Surrogate-model predictions

Crystal	Symmetry	System	Theory	Result
4H-SiC	-	Zr_C-F_i associate	ML-HSE06	binding energy Eb for Fermi level at the conduction band minimum (energy released on pairing) 0.86 eV
orthorhombic HfO2	No. 29	interstitial indium (In_i) diffusion, polar orthorhombic, +1 charge state	surrogate r²SCAN	migration barrier 1.7 eV
sapphire (Al2O3)	-	H_i-Na_i associate	estimated HSE06	binding energy Eb for (H_i-Na_i)⁺² from H_i⁺¹ + Na_i⁺¹ (energy released on pairing) -0.12 eV